Surrogate-model predictions

- monoclinic indium gallium zinc oxide (space group P2/m), tin dopant on a zinc site neighboring a silicon dopant on an oxygen site, an ordered alloy: ML-HSE06 pairing energy (positive if bound) for (Si_O-Sn_Zn)[+1] formed from Si_O[-1] + Sn_Zn[+2] 1.43 eV
- monoclinic HfO2 (space group P21/c), W on Hf's site next to interstitial Cu: ML-HSE06 pairing energy (positive if bound) for (W_Hf-Cu_i)[+4] formed from W_Hf[+2] + Cu_i[+2] -0.71 eV
- diamond cubic elemental silicon (space group Fd-3m), iron interstitial defect neighboring a substitutional platinum impurity: surrogate HSE06 pairing energy (positive if bound) for neutral defects 0.99 eV
- 2H-aluminium nitride, tellurium dopant on a nitrogen site neighboring an arsenic dopant on a nitrogen site: estimated HSE06 pairing energy (positive if bound) for (As_N-Te_N)[+3] formed from As_N[+2] + Te_N[+1] 0.15 eV
- theta-aluminum(III) oxide, silicon dopant on an aluminum site neighboring a lutetium dopant on an aluminum site: ML-HSE06 pairing energy (positive if bound) for (Lu_Al-Si_Al)[-1] formed from Lu_Al[0] + Si_Al[-1] 0.71 eV
- hexagonal La2O3 (space group P-3m1), F on O's site next to Sc on La's site: ML-predicted HSE06 pairing energy (positive if bound) for (F_O-Sc_La)[+1] formed from F_O[+1] + Sc_La[0] 0.22 eV
- α-quartz silicon(IV) oxide, potassium interstitial defect neighboring an arsenic dopant on a silicon site: ML-predicted HSE06 pairing energy (positive if bound) for (As_Si-K_i)[0] formed from As_Si[-1] + K_i[+1] 1.72 eV
- diamond-cubic germanium, chromium interstitial defect neighboring a substitutional nitrogen impurity: ML-predicted HSE06 pairing energy (positive if bound) for (N_Ge-Cr_i)[+1] formed from N_Ge[0] + Cr_i[+1] 1.67 eV
- β-trisilicon tetranitride, vacant silicon site neighboring a niobium dopant on a silicon site: ML-HSE06 pairing energy (positive if bound) for (Nb_Si-Va_Si)[-4] formed from Nb_Si[0] + Va_Si[-4] 1.47 eV
- fluorite calcium difluoride, nickel interstitial defect neighboring an indium dopant on a calcium site: ML-HSE06 pairing energy (positive if bound) for neutral defects 0.69 eV
- 4H-SiC (space group P63mc), Ga on Si's site next to W on Si's site: ML-estimated HSE06 pairing energy (positive if bound) for (Ga_Si-W_Si)[0] formed from Ga_Si[-1] + W_Si[+1] 0.59 eV
- cubic yttrium sesquioxide (space group Ia-3), tantalum dopant on an yttrium site neighboring a sulfur dopant on an oxygen site: estimated HSE06 pairing energy (positive if bound) for (S_O-Ta_Y)[+2] formed from S_O[0] + Ta_Y[+2] 0.5 eV
- baddeleyite (zirconium(IV) oxide), tellurium dopant on an oxygen site neighboring a tantalum dopant on a zirconium site: ML-HSE06 pairing energy (positive if bound) for (Ta_Zr-Te_O)[-1] formed from Ta_Zr[0] + Te_O[-1] 0.73 eV
- wurtzite ZnO (space group P63mc), Hf on Zn's site next to interstitial Fe: ML-HSE06 pairing energy (positive if bound) for (Hf_Zn-Fe_i)[+1] formed from Hf_Zn[+2] + Fe_i[0] + e⁻ 0.04 eV
- ZB indium monophosphide, phosphorus-on-indium antisite defect neighboring a gallium dopant on a phosphorus site: ML-predicted HSE06 pairing energy (positive if bound) for (Ga_P-P_In)[+1] formed from Ga_P[-1] + P_In[+2] 1.73 eV
- rutile tin(IV) oxide (space group P42/mnm), lanthanum dopant on a tin site neighboring a beryllium dopant on a tin site: ML-predicted HSE06 pairing energy (positive if bound) for (Be_Sn-La_Sn)[-1] formed from Be_Sn[0] + La_Sn[-1] 1.45 eV
- β-Ga2O3 (space group C2/m), Te on O's site next to interstitial F: ML-estimated HSE06 pairing energy (positive if bound) for Fermi energy at the conduction band edge 0.53 eV
- monoclinic hafnium zirconate (space group Pc), iron interstitial defect neighboring a fluorine dopant on an oxygen site, an ordered alloy: surrogate HSE06 pairing energy (positive if bound) for (F_O-Fe_i)[+3] formed from F_O[+1] + Fe_i[+2] -0.28 eV
- zinc-blende gallium monoarsenide (space group F-43m), fluorine interstitial defect neighboring a magnesium dopant on a gallium site: ML-predicted HSE06 pairing energy (positive if bound) for neutral defects 1.05 eV
- bixbyite In2O3 (space group Ia-3), interstitial H next to interstitial Ni: ML-HSE06 pairing energy (positive if bound) for neutral defects 0.27 eV
- wurtzite GaN (space group P63mc), P on N's site next to Y on Ga's site: ML-predicted HSE06 pairing energy (positive if bound) for (P_N-Y_Ga)[+1] formed from P_N[+1] + Y_Ga[0] -0.18 eV
- α-tin(II) oxide, indium dopant on a tin site neighboring a barium dopant on a tin site: ML-predicted HSE06 pairing energy (positive if bound) for neutral defects 0.11 eV
- alpha-beryllium monoxide, vacant beryllium site neighboring a lanthanum dopant on a beryllium site: ML-HSE06 pairing energy (positive if bound) for (La_Be-Va_Be)[+1] formed from La_Be[+1] + Va_Be[0] 2.17 eV
- ZrSiO4 (space group I41/amd), Al on Si's site next to Ni on Si's site: estimated HSE06 pairing energy (positive if bound) for Fermi energy at the valence band edge 0.32 eV
- rutile titanium(IV) oxide (space group P42/mnm), zirconium dopant on a titanium site neighboring a gallium dopant on a titanium site: ML-predicted HSE06 pairing energy (positive if bound) for neutral defects 0 eV
- 2H-tungsten(IV) selenide, nickel interstitial defect neighboring a beryllium interstitial defect: ML-HSE06 pairing energy (positive if bound) for (Be_i-Ni_i)[+2] formed from Be_i[+2] + Ni_i[0] 0.05 eV
- rhombohedral lanthanum aluminium oxide, sodium dopant on a lanthanum site neighboring an iron dopant on an aluminum site: estimated HSE06 pairing energy (positive if bound) for (Fe_Al-Na_La)[-3] formed from Fe_Al[-1] + Na_La[-2] -0.24 eV
- cubic gallium(III) antimonide, potassium interstitial defect neighboring a bromine dopant on an antimony site: ML-HSE06 pairing energy (positive if bound) for Fermi energy at the valence band edge -0.32 eV
- hexagonal boron nitride, manganese interstitial defect neighboring a copper dopant on a boron site: surrogate HSE06 pairing energy (positive if bound) for neutral defects 6.05 eV
- orthorhombic disilicon dinitride oxide (space group Cmc21), potassium interstitial defect neighboring a fluorine dopant on an oxygen site: surrogate HSE06 pairing energy (positive if bound) for Fermi energy at the valence band edge -0.64 eV